# Output of a DFT surrogate for materials that may not exist

With ML-r2SCAN+rVV10, we obtain for YPS4 in bilayer form (remark: this method failed a lab check) a work of separation of 0.217 J/m².
Calculations on monoclinic Si26Se35 (C2/m, no. 12) with ML-r2SCAN yield a formation energy of -0.32 eV/atom.
Calculations on orthorhombic Nb12TaRbO33 (Pmmm, no. 47) with ML-r2SCAN yield an electronic permittivity of 4.55.
With ML-HSE06, we obtain for amorphous arsenic-antimony-selenium (18 at.% As, 15 at.% Sb and 67 at.% Se) (remark: a learned potential made the glass) a predicted gap without tail states of 1.83 eV.
Calculations on Cu2Sb on AlSb(001) with ML-r2SCAN yield an interface energy of 0.58 J/m².
Calculations on the orthorhombic Sr3Ge5(011) surface (Cmcm, no. 63) with ML-RPBE yield an adsorption energy of O by RPBE of -0.94 eV.
Calculations on trigonal Ni4Ti4SO3 (P-3m1, no. 164) with ML-r2SCAN yield a formation energy of -1.58 eV/atom.
Calculations on BeCd4In2S8 (C2) with ML-r2SCAN yield an electron effective mass of 0.218 m_e.